Machine-learning estimates, not calculations

| compound | method | remark | result |
|---|---|---|---|
| Ga(010)/MgB2(10−11) | ML-predicted r2SCAN+rVV10 | this method has passed no lab check, and failed one on pairs that react | separation work 2.04 J/m2 |
| Fd-3m LiGa(111) on C2/m Pt3Si(11-1) | ML-predicted r2SCAN+rVV10 | - | ideal work of separation (W_sep) 2.4 J/m2 |